Machine-learning estimates, not calculations

ruthenium diboride-structured RuB2(210) with an Y(0001) overlayer
functional: estimated r2SCAN+rVV10
remark: this method has passed no lab check, and failed one on pairs that react
work of separation: 3.6 J/m²

Ti2N(210) [P4_2/mnm]/W(100) [Im-3m]
functional: estimated r2SCAN+rVV10
work of separation: 5.1 J/m²